At the ML-DFT-r2SCAN level, ZnMnTeO6 (P-31c) shows a distance to the next valence band of its spin of 0.008 eV.
According to ML-DFT-HSE06, C6H9N3O5Te (P21) has an estimated least direct gap of 4.19 eV.
According to ML-DFT-r2SCAN, Zr8C2N3 (C2/m) has an interband ε2 (3 eV) of 10.8.
At the ML-DFT-r2SCAN level, Ca6As3O2 (I4/mmm) shows a resistivity times mean free path along best axis of 30.2 ×10⁻¹⁶ Ω m².
At the ML-DFT-r2SCAN level, Ca2LaGa3Al4 (P-4m2) shows a resistivity times mean free path of 28.7 ×10⁻¹⁶ Ω m².
At the ML-r2SCAN+U level, TiV2O7 (C2) shows a vibrational free energy (100 K) of 73.9 meV/atom.
According to ML-r2SCAN shifted to the HSE06 gap, Li2Np7Ge7Bi7O44 (P1) has an onset of direct absorption at 10 per μm of 4.66 eV.
At the ML-DFT-r2SCAN level, AgZrO(PO4) (C2/c) shows an isochoric specific heat at 298 K of 0.454 J/(g K).
At the ML-r2SCAN with spin–orbit coupling level, NaCdVO4 (Cmcm) shows a valence spin splitting of 0.00 meV.
According to ML-r2SCAN+rVV10 shifted to the HSE06 gap, Li2Bi2P4W5S20 (P1) has a refractive index at long wavelengths of 2.84.
According to ML-DFT-r2SCAN, GdBi3O4Cl4 (P3) has a vibrational free energy (200 K) of 17.1 meV/atom.
According to ML-DFT-r2SCAN, the (010) facet of Y2VF8 (C2/m) has a tensile surface stress averaged over directions of 0.83 N/m.
According to ML-r2SCAN+rVV10, TlAgZrSe3 (P2_1/m) has a bulk over shear modulus of 2.17.
According to ML-DFT-r2SCAN, Sr3Mg2 (P4/mbm) has a least unscreened plasma energy over polarisations of 3.32 eV.
At the ML-DFT-PBEsol level, Nb2V2Ni2Pt9 (R32) shows a Young's modulus of 277 GPa.
According to ML-DFT-r2SCAN, lithium bromide (P6_3mc) has a highest longitudinal phonon frequency at gamma of 384 cm-1.
At the ML-r2SCAN+rVV10 shifted to the HSE06 gap level, Tl2GeCl2F4 (C2/m) shows a Abbe number of 31.2.
At the ML-DFT-r2SCAN level, Gd2(CN2)3 (R-3c) shows a distance to the next valence band of its spin of 0.000 eV.
According to ML-r2SCAN+U shifted to the HSE06 gap, Cd2InSbO6 (R3) has a birefringence at long wavelengths of 0.0213.
According to ML-r2SCAN with spin–orbit coupling, Li2PbI4 (I-42m) has a valence spin splitting coefficient α of 0.2252 eV Å.
According to ML-r2SCAN shifted to the HSE06 gap, Sr3Li8MgCl16 (C222_1) has an estimated onset above band gap of 0.123 eV.
According to ML-r2SCAN with spin–orbit coupling, ruthenium diselenide (Pnma) has a conduction spin splitting of 0.0 meV.
At the ML-r2SCAN+rVV10 and r2SCAN level, Ba6Sr3Ag3Sb7 (P6_3mc) shows a largest clamped film e31f of 0.110 C/m².
At the ML-r2SCAN+rVV10 and r2SCAN level, Cs2Rb2NiAs2S8 (P-1) shows an electron polaron binding of 81 meV.
According to ML-r2SCAN+rVV10 shifted to the HSE06 gap, C12H18Cl2 (P2_1/c) has a birefringence at long wavelengths of 0.107.
According to ML-DFT-r2SCAN, RbBeAsO4 (Pna2_1) has a volume of 14.3 Å³/atom.
At the ML-DFT-r2SCAN level, the neutral Se vacancy in CoPtSe2 (P2_1/c) shows a change of the net moment by a vacancy of 0.011 μB.
At the ML-DFT-r2SCAN level, TiMo2Si (F-43m) shows a states at the Fermi level of 0.458 per eV per atom.
According to ML-r2SCAN+U, CrCu11PtAu2O18 (Amm2) has a Young's modulus of 107 GPa.
At the ML-r2SCAN with spin–orbit coupling level, Y2SePo2 (Immm) shows a r2SCAN gap with the coupling of 0.26 eV.
According to ML-DFT-r2SCAN, AgRuRhAs2 (I-4m2) has a reflectance (633 nm) of 49.3 %.
At the ML-DFT-HSE06 level, the (107) facet of LaAg5Te4 (Immm) (from the bulk band edges) shows an electron affinity of 4.12 eV.